Calculated results with some random noise added

approximate HSE06 gives Na replacing a Mg atom paired with a V_Mg vacancy in rock-salt MgO a transition level above valence band (-1/-2) of 1.47 eV.
approximate HSE06 predicts that a nearest-neighbor pair of substitutional Ta on the Zr sublattice and Al replacing a Zr atom in monoclinic ZrO2 has a binding energy (attraction positive) for Al_Zr(-1) + Ta_Zr(+1) → Al_Zr–Ta_Zr(0) of 0.36 eV.
approximate HSE06 gives Mg on C's site in cubic diamond (C) a transition level below conduction band (-1/-2) of 2.41 eV.
approximate HSE06 predicts that diffusing N interstitials, q = -3 in monoclinic HfO2 (remark: The r2SCAN search in 96 sites also met a path whose top is at only about 1.3 eV) has a kinetic barrier to long-range diffusion (within the (1 0 0) plane) of 2.48 eV.